ML estimates for known or invented materials

With ML-r2SCAN, we obtain for VB in contact with SiGe(001) an interfacial energy σ of 2.1 J m⁻². Calculations on Na2CdGeSe4 (I-42m, No. 121) with ML-HSE06 yield an optical permittivity ε_opt of 5.6. Calculations on germanium-antimony-sulfur glass (21 at.% Ge, 16 at.% Sb and 63 at.% S) with ML-r2SCAN+rVV10 (remark: a learned potential made the glass) yield a density of 3.2 g/cm^3. With ML-r2SCAN, we obtain for dilute-limit Ru incorporation in Sn (I4_1/amd, No. 141) a dissolution energy from the elemental solute of 1.0 eV. With ML-r2SCAN, we obtain for TiRh3 in contact with c-BN(001) an interfacial energy σ of 3.6 J m⁻². With ML-r2SCAN with HSE06's shift, we obtain for Hf24.7Si6.5Ba3.1O65.6 glass (remark: a learned potential made the glass; this method failed a lab check) a predicted E_g (Tauc) of 5.7 eV. With ML-r2SCAN+rVV10 with HSE06 band edges, we obtain for Pm-3m NiAl(110) on Ia-3 Dy2O3(110) (remark: this method failed a lab check; 4f levels left out) an n-type barrier height of 1.7 eV. Calculations on Ru2Pd7Y12 (P-3, No. 147) with ML-r2SCAN yield a ħω_p of 2.1 eV.